Machine-learning estimates, not calculations

ML-predicted r²SCAN+rVV10 run on ZrTe(11-20) on top of WP2(021) finished: ideal work of separation = 2 J/m2
ML-predicted r²SCAN+rVV10 run on IrSi(010) on top of ilmenite-type CaSnO3(01-12) (remark: this method failed a lab check: work of separation) finished: ideal work of separation = 2.7 J/m2
ML-predicted r²SCAN+rVV10 run on PdTe(0001) on top of Ru(10-10) finished: ideal work of separation = 3.2 J/m2
ML-predicted r²SCAN+rVV10 run on K(111) on top of V2GaC(0001) finished: ideal work of separation = 1.1 J/m2
ML-predicted r²SCAN+rVV10 run on VP(10-10) on top of Nb3Si2(100) finished: ideal work of separation = 3.2 J/m2
ML-predicted r²SCAN+rVV10 run on Li(110)–Li-ended LiAlO2(101) interface (remark: this method failed a lab check: a work of adhesion's change between two substrates) finished: ideal work of separation = 0.9 J/m2
ML-predicted r²SCAN+rVV10 run on Fm-3m Co2MnSi(111) on Pnnm CrB4(100) finished: ideal work of separation = 5 J/m2
ML-predicted r²SCAN+rVV10 run on P63/mmc Lu(10-10) on Pnma CaTiO3(010) (remark: this method failed a lab check: work of separation) finished: ideal work of separation = 2.8 J/m2
ML-predicted r²SCAN+rVV10 run on WC(11-20) on top of NbRh3(100) finished: ideal work of separation = 4.8 J/m2
ML-predicted r²SCAN+rVV10 run on PtS2(0001) on top of ScPdSb(110) finished: ideal work of separation = 1.1 J/m2
ML-predicted r²SCAN+rVV10 run on Ti4O5(101) on top of Mg(10-11) finished: ideal work of separation = 2 J/m2
ML-predicted r²SCAN+rVV10 run on Ta3B2(100) on top of RbDyS2(10-11) (remark: this method failed a lab check: work of separation) finished: ideal work of separation = 1.7 J/m2
ML-predicted r²SCAN+rVV10 run on Ag(111)–PbWO4(101) interface (remark: this method failed a lab check: a work of adhesion's change between two substrates) finished: ideal work of separation = 0.5 J/m2
ML-predicted r²SCAN+rVV10 run on Ni5Ge3(100) on top of fcc Co(110) finished: ideal work of separation = 3.9 J/m2
ML-predicted r²SCAN+rVV10 run on TiIr3(110) on top of Rh2P(110) finished: ideal work of separation = 4.6 J/m2
ML-predicted r²SCAN+rVV10 run on WN(0001) on top of ScPt3(100) finished: ideal work of separation = 5.4 J/m2
ML-predicted r²SCAN+rVV10 run on R-3 CaSnO3(10-14) on Fm-3m BaO(100) finished: ideal work of separation = 0.9 J/m2
ML-predicted r²SCAN+rVV10 run on PtIn2(111) on top of HfC(100) finished: ideal work of separation = 1.4 J/m2
ML-predicted r²SCAN+rVV10 run on Na(110)–NiGe(111) interface (remark: this method has passed no lab check, and failed one on pairs that react) finished: ideal work of separation = 1.3 J/m2
ML-predicted r²SCAN+rVV10 run on Re(0001) on top of BaCO3(001) (remark: this method failed a lab check: work of separation) finished: ideal work of separation = 0.4 J/m2
ML-predicted r²SCAN+rVV10 run on Fd-3m ZrMo2(111) on Pnma Fe3C(110) finished: ideal work of separation = 4.8 J/m2
ML-predicted r²SCAN+rVV10 run on Ni3Sn4(001) on top of IrO2(110) finished: ideal work of separation = 2.3 J/m2
ML-predicted r²SCAN+rVV10 run on Pm-3m Ni3Ge(111) on Fm-3m NiSi2(111) finished: ideal work of separation = 3.1 J/m2
ML-predicted r²SCAN+rVV10 run on Pm-3m TmAu(111) on Fd-3m LiGa(110) finished: ideal work of separation = 1.9 J/m2